Surrogate-model predictions

formula	symmetry	case	method	result
4H-SiC	-	As on Si's site next to Se on C's site	ML-predicted HSE06	association energy for As_Si(+1) + Se_C(+2) → As_Si–Se_C(+3) -1.4 eV
InP	F-43m	potassium migration by the interstitial mechanism, zinc-blende, charge +1	ML-predicted r2SCAN	migration barrier 1.16 eV